Surrogate-model predictions

| compound | method | remark | work of separation [J/m²] |
|---|---|---|---|
| PaIr3(111)/B13C2(0001) | ML-r2SCAN+rVV10 | - | 5.4 |
| Sm2O2Se(01-11)/Sc2S3(001) | ML-r2SCAN+rVV10 | - | 0.7 |
| P4/mbm Hf3Si2(110) on Pm-3m TiTc(110) | ML-r2SCAN+rVV10 | - | 4.7 |
| Pm-3n Mo3Si(111) on P-3m1 Pr2O2Se(0001) | ML-r2SCAN+rVV10 | this method failed a lab check: work of separation | 2.4 |
| K(100)/Ru4Si3(001) | ML-r2SCAN+rVV10 | - | 1.2 |
| I4/mmm Pr2O2Te(103) on Pbcn Rh2S3(010) | ML-r2SCAN+rVV10 | - | 1.1 |
| TiSi2(010) [Cmcm]/Mg(10-10) | ML-r2SCAN+rVV10 | - | 1.9 |
| TiSb2(101)/Ti2AlN(10-10) | ML-r2SCAN+rVV10 | - | 1.7 |
| W(110) in contact with cubic perovskite-structured KTaO3(110) | ML-r2SCAN+rVV10 | this method failed a lab check: a work of adhesion's change between two substrates | 1.6 |
| Fd-3m LaRu2(110) on Pnma CaTiO3(001) | ML-r2SCAN+rVV10 | this method failed a lab check: work of separation | 1.9 |
| P6/mmm NbAu2(11-20) on Pa-3 PdAs2(100) | ML-r2SCAN+rVV10 | - | 2.5 |
| PtAl(111)/Mo2C(101) | ML-r2SCAN+rVV10 | - | 4 |